ML-r²SCAN with HSE06 band edges gives H at an interstitial site in CaO2 in C2/c (remark: further charges may be stable) a transition level above valence band (+1/0) of 1.15 eV.